Neural-network predictions for known or invented materials (not calculations).

With ML-r2SCAN+D3, we obtain for glassy Ga12Si13Te36Se15S24 (at.%) (remark: a learned potential made the glass) a formation energy per atom of -0.32 eV/atom. Calculations on amorphous Ga15Si7Se67Te11 with ML-r2SCAN+D3 (remark: a learned potential made the glass) yield a formation energy per atom of -0.25 eV/atom.